Approximate values from a learned model for real and hypothetical materials (not calculations)

| crystal | method | remark | result |
|---|---|---|---|
| a-SiO2/(Zr,Ra)Ox/a-HfO2 (Zr:Ra = 75:25 in the interlayer) | ML-r²SCAN | a learned potential made the glass; this method failed a lab check; the HfO2 is largely crystalline | Vth change -0.493 V |
| PtSn/AlN (10-10) interface | ML-r2SCAN with HSE06 band edges | this method failed a lab check | φBn 3.15 eV |